Predictions of a model fitted to DFT for materials that may not exist.

We ran ML-r²SCAN+rVV10 on Al0.78Ti0.13Li0.09O1.47 glass (remark: a learned potential made the glass) and found that its E-modulus is 147 GPa. We ran ML-r2SCAN on Ca2MgWO6 (P21/c) and found that its hole effective mass is 5.8 m_e.